At the ML-r2SCAN+rVV10 with HSE06 band edges level, a V3Si(110) contact to Rb2Te(110) (remark: this method failed a lab check) shows an electron barrier of 0.3 eV. According to ML-HSE06, ZnNiNa4C12 in P4/mmm, no. 123 (remark: without LO-TO splitting) has a highest zone-center phonon frequency of 2054 cm-1. At the ML-HSE06 level, an interstitial H atom in magnesium difluoride in P42/mnm, no. 136 (remark: further charges may be stable) shows a transition level above valence band (0/-1) of 7.4 eV. At the ML-r2SCAN level, the cubic double perovskite OsBa2NaO6(111) surface shows a work function of 2.3 eV. At the ML-r2SCAN with HSE06's shift level, tantalum hafnium silicon oxide glass (Ta0.43Hf0.38Si0.19O2.215) (remark: a learned potential made the glass; this method failed a lab check) shows a predicted Tauc gap of 5.0 eV. According to ML-r2SCAN+rVV10, Fm-3m ScAs(100) on P-6m2 NbN(10-10) (remark: this method failed a lab check) has a work of separation of 1.0 J/m². At the ML-r2SCAN+rVV10 level, Hf3Te2 in bilayer form (remark: this method failed a lab check) shows a work of separation of 0.46 J/m². At the ML-PBEsol level, the (20-21) surface of NbTa3O4 in P-6m2 shows a surface energy of 2.0 J/m2. At the ML-r2SCAN+rVV10 level, Mg2Na2KF7 in I4/mmm, no. 139 shows a bulk modulus of 72 GPa. According to ML-r2SCAN, the HfLaSbO5(100) surface in Pnnm, no. 58 has a surface energy of 0.6 J/m2. At the ML-HSE06 + spin-orbit coupling level, the junction between In0.8125Al0.1875As and In0.625Al0.375As, strained to GaSb (001) (remark: this method failed a lab check) shows a hole barrier from the first layer into the second of 0.0 eV. At the ML-r2SCAN+rVV10 with HSE06 band edges level, a MoN(10-10) contact to IrSb3(110) (remark: this method failed a lab check) shows an electron barrier of 0.7 eV.